Estimated by a model fitted to DFT

With estimated HSE06, we obtain for a pair made of an interstitial oxygen atom and a scandium substitutional on silicon (Oᵢ–Sc(Si)) in 4H-SiC [#186] an association energy (neutral defects, > 0 is attractive) of 1.33 eV.
Calculations on a pair made of a nickel substitutional on zirconium and a germanium substitutional on zirconium (NiZr–GeZr) in monoclinic ZrO₂ [#14] with ML-HSE06 (remark: shallow levels aren't counted) yield a trap level Et − Ev (0/-) of 1.66 eV.
Calculations on a pair made of a tellurium substitutional on oxygen and a tin substitutional on zinc (TeO–SnZn) in zincite (ZnO) with ML-predicted HSE06 (remark: shallow levels aren't counted) yield a trap level Et − Ev (+/0) of 2.45 eV.
Calculations on a vacancy of C next to interstitial Co in C [Fd-3m] with ML-predicted HSE06 yield an association energy (neutral defects, > 0 is attractive) of 7.16 eV.